Properties predicted by machine learning for materials that may not exist (not first-principles results):

compound, space group, case, theory, remark, transition level ε(+/0) measured from the VBM [eV]
K3TlP2, Ibam, antisite P on the K sublattice (P_K), ML-r2SCAN+rVV10 with HSE06 band edges, further charges may be stable, 0.63
Ge(SO3)2, P2_1/c, La on the O site (La_O), ML-HSE06, further charges may be stable, 2.97
La2Se3, C2/m, Sb on Se's site, ML-HSE06, further charges may be stable, 0.82
ordered Ba0.2Ca0.8O, C2/m, Cl on the O site (Cl_O), ML-HSE06, further charges may be stable, 4.55
BaMgAsF, P4/nmm, Mo on the As site (Mo_As), ML-HSE06, further charges may be stable, 0.82
W2MoSe6, P-6m2, Mn on W's site, ML-r2SCAN+rVV10 with HSE06 band edges, further charges may be stable, 0.25
K2SrPbO4, P2/m, F on O's site, ML-HSE06, further charges may be stable, 2.31
Cu2CdSiTe3S, Cm, Mg on Cu's site, ML-HSE06, further charges may be stable, 1.31